Predictions of a model fitted to DFT for possibly hypothetical materials:

With ML-r2SCAN+rVV10, we obtain for cubic Gd2Sn2O7(110)/cubic BaSnO3(100), lattice match 4 (remark: this method failed a lab check) a work of separation of 1.52 J/m². Calculations on tetragonal La2O2Te(101)/orthorhombic AgCu2PS4(010) with ML-r2SCAN+rVV10 (remark: this method failed a lab check) yield a work of separation of 0.45 J/m². Calculations on cubic PbSe(100)/hexagonal Nb4AlC3(0001) with ML-r2SCAN+rVV10 (remark: this method failed a lab check) yield a work of separation of 2.60 J/m². Calculations on hexagonal Ca5P3O12F(0001)/tetragonal CuGaS2(101) with ML-r2SCAN+rVV10 (remark: this method failed a lab check) yield a work of separation of 0.62 J/m². With ML-r2SCAN+rVV10, we obtain for Pnma PbBr2(001) on Fm-3m Cu(100) (remark: this method failed a lab check) a work of separation of 0.85 J/m². Calculations on Pnnm Pd2B(110) on Fm-3m Al(100), fit 4 with ML-r2SCAN+rVV10 (remark: this method failed a lab check) yield a work of separation of 2.84 J/m². With ML-r2SCAN+rVV10, we obtain for monoclinic Cu2GeS3(010)/hexagonal TaB2(10-11), lattice match 4 (remark: this method failed a lab check) a work of separation of 1.41 J/m². With ML-r2SCAN+rVV10, we obtain for trigonal Sb2Te(0001)/rhombohedral KLaO2(0001) (remark: this method failed a lab check) a work of separation of 0.29 J/m². Calculations on orthorhombic GeSe(001)/orthorhombic LaLuO3(001) with ML-r2SCAN+rVV10 (remark: this method failed a lab check) yield a work of separation of 0.93 J/m². With ML-r2SCAN+rVV10, we obtain for Cmcm KCuO2(110) on Fm-3m Au(111) (remark: this method failed a lab check) a work of separation of 0.59 J/m². Calculations on cubic TiN(100)/hexagonal Mg(10-10) with ML-r2SCAN+rVV10 (remark: this method failed a lab check) yield a work of separation of 1.10 J/m². Calculations on cubic SiGe(110)/hexagonal CaAgAs(10-10) with ML-r2SCAN+rVV10 (remark: this method failed a lab check) yield a work of separation of 1.76 J/m². With ML-r2SCAN+rVV10, we obtain for cubic MgSe2(100)/hexagonal TaB2(10-11), lattice match 2 (remark: this method failed a lab check) a work of separation of 1.20 J/m². With ML-r2SCAN+rVV10, we obtain for Fm-3m Fe3Si(111) on P6/mmm ScB2(0001) (remark: this method failed a lab check) a work of separation of 5.37 J/m². Calculations on tetragonal Ir3Si(001)/cubic CaTe(100) with ML-r2SCAN+rVV10 (remark: this method failed a lab check) yield a work of separation of 1.81 J/m². With ML-r2SCAN+rVV10, we obtain for tetragonal TiH2(112)/cubic La2Zr2O7(110) (remark: this method failed a lab check) a work of separation of 1.09 J/m².